Surrogate-model predictions

| Formula | Space group | System | Functional | Migration barrier [eV] |
|---|---|---|---|---|
| monoclinic ZrO2 | P2_1/c | Co_i diffusion, neutral charge state | surrogate DFT (r2SCAN) | 2.04 |